Estimates, from a fitted model

For each compound: ML-estimated lattice component of the thermal conductivity [W/(m K)]; ML-estimated average atomic volume [Å³ per atom]
Nb0.86Co0.92Pd0.08Sb = 3.46 17.63
Ag3GeP7 = 1.74 19.36
Nb0.85Ni0.25Co0.75Sb = 3.56 17.73
La2Rh2Au = 2.08 22.0
Ta3RhSe6 = 3.81 19.83
S1.21RuSe0.69 = 18.0 15.62
OsAl3 = 5.5 15.64
LuNi0.86Co0.14Sb = 3.73 20.1
Ba3GaSb3 = 0.81 37.5
OsSb1.9In0.1Te [Im-3, #204] = 1.41 24.7
BaIn2GeS6 = 1.27 24.9
Zr3TiSe6 = 3.48 21.6
YCo3B = 11.7 12.42
Sr0.995Nb0.005S = 10.0 27.2
YbMn2As2 = 4.80 21.4
Cs5SnP3 = 0.55 38.8